Surrogate-model predictions

ML-predicted r2SCAN+rVV10 predicts that a L21 Co2MnAl(110)/cubic ScPdSb(110) stack (remark: this method failed a lab check: work of separation) has a separation work of 2.67 J m⁻². ML-predicted r2SCAN+rVV10 gives an orthorhombic CaTi2O4(021)/bcc W(110) stack a separation work of 3.81 J m⁻². ML-predicted r2SCAN+rVV10 predicts that a cubic ZrIr3(110)/tetragonal Sn(100) stack has a separation work of 3.72 J m⁻². ML-predicted r2SCAN+rVV10 predicts that P21/c NdSe2(100) on Fm-3m GeTe(100) has a separation work of 0.78 J m⁻². ML-predicted r2SCAN+rVV10 gives a B2 PrMg(110)/orthorhombic SrGd2O4(001) stack (remark: this method failed a lab check: work of separation) a separation work of 1.48 J m⁻². ML-predicted r2SCAN+rVV10 gives P4/mmm CoPt(001) on P213 PdGa(100) a separation work of 3.23 J m⁻². ML-predicted r2SCAN+rVV10 gives Pca21 HfO2(100) on Pm-3m TlBr(100) a separation work of 0.24 J m⁻². ML-predicted r2SCAN+rVV10 gives the Ta(110)–berlinite-type AlPO4(10−12) interface (remark: this method failed a lab check: a work of adhesion's change between two substrates) an ideal work of separation (W_sep) of 1.76 J m⁻². ML-predicted r2SCAN+rVV10 gives Fd-3m LaPt2(100) on P63/mmc CrSb(10-10) a separation work of 2.14 J m⁻². ML-predicted r2SCAN+rVV10 predicts that a rhombohedral Bi(01-12)/antifluorite Mg2Si(110) stack (remark: this method failed a lab check: work of separation) has a separation work of 0.96 J m⁻². ML-predicted r2SCAN+rVV10 gives a cubic Cu3Au(100)/cubic GaP(100) stack (remark: this method failed a lab check: work of separation) a separation work of 2.68 J m⁻². ML-predicted r2SCAN+rVV10 predicts that a tetragonal W5Si3(110)/cubic Mo3Ge(110) stack has a separation work of 5.38 J m⁻². ML-predicted r2SCAN+rVV10 predicts that a fcc Ag(100)/orthorhombic PtSi(011) stack has a separation work of 2.12 J m⁻². ML-predicted r2SCAN+rVV10 predicts that a fluorite CaF2(111)/cubic CaS(100) stack has a separation work of 0.52 J m⁻². ML-predicted r2SCAN+rVV10 gives a rhombohedral Sb(0001)/cubic CoAl2O4(111) stack (remark: this method failed a lab check: work of separation) a separation work of 0.66 J m⁻². ML-predicted r2SCAN+rVV10 predicts that a hexagonal NiSb(0001)/orthorhombic OsP2(001) stack (remark: this method failed a lab check: work of separation) has a separation work of 3.06 J m⁻².